These calculated values have been blurred a little, so none is exact

[approximate HSE06] polar orthorhombic HfO2, La on the Hf sublattice with Y at a site normally held by Hf as its nearest neighbour: 0/-2 level relative to the VBM = 1.23 eV